Surrogate-model predictions

Calculations on Fm-3m TbTe (100) covered by Pnma TiB (001) with surrogate r²SCAN+rVV10 yield a work per unit area to separate the interface into two free surfaces of 2 J/m2.

Calculations on Pnnm CrB<sub>4</sub> (101) covered by Cmcm ScGe<sub>2</sub> (010) with surrogate r²SCAN+rVV10 yield a work per unit area to separate the interface into two free surfaces of 3.1 J/m2.

Calculations on P6<sub>3</sub>/mmc BaAgP (10-12) covered by P-3m1 AgScSe<sub>2</sub> (10-12) with surrogate r²SCAN+rVV10 yield a work per unit area to separate the interface into two free surfaces of 1 J/m2.

Calculations on Fm-3m HfO<sub>2</sub> (111) covered by I4/mmm TiH<sub>2</sub> (112) with surrogate r²SCAN+rVV10 (remark: this method failed a lab check: work of separation) yield a work per unit area to separate the interface into two free surfaces of 1.7 J/m2.

With surrogate r²SCAN+rVV10, we obtain for Pm-3m YbIn(100) on P6/mmm YGa2(10-11) a work per unit area to separate the interface into two free surfaces of 2 J/m2.

With surrogate r²SCAN+rVV10, we obtain for P-3m1 MgBe<sub>2</sub>N<sub>2</sub> (0001) covered by Fd-3m LaNi<sub>2</sub> (111) (remark: this method failed a lab check: work of separation) a work per unit area to separate the interface into two free surfaces of 1.4 J/m2.

With surrogate r²SCAN+rVV10, we obtain for Pm-3m Pd<sub>3</sub>Sn (111) covered by Pm-3m YbHg (111) a work per unit area to separate the interface into two free surfaces of 2.3 J/m2.

Calculations on a Ti (0001)/MgWO<sub>4</sub> (−111) stack with surrogate r²SCAN+rVV10 (remark: this method failed a lab check: a work of adhesion's change between two substrates) yield a reversible work per unit area to separate the interface into two free surfaces of 3.5 J/m2.

Calculations on F-43m ScPtSb (110) covered by Fm-3m ZrN (100) with surrogate r²SCAN+rVV10 (remark: this method failed a lab check: work of separation) yield a work per unit area to separate the interface into two free surfaces of 1.7 J/m2.

With surrogate r²SCAN+rVV10, we obtain for Im-3m Ta (110) covered by I4/mcm Nb<sub>5</sub>Ge<sub>3</sub> (211) a work per unit area to separate the interface into two free surfaces of 4.1 J/m2.

With surrogate r²SCAN+rVV10, we obtain for F-43m BAs (111)A covered by R-3m As (0001) (remark: this method failed a lab check: work of separation) a work per unit area to separate the interface into two free surfaces of 1.3 J/m2.

Calculations on P6/mmm AlB<sub>2</sub> (10-11) covered by P6<sub>2</sub>22 NbSi<sub>2</sub> (10-10) with surrogate r²SCAN+rVV10 yield a work per unit area to separate the interface into two free surfaces of 2.7 J/m2.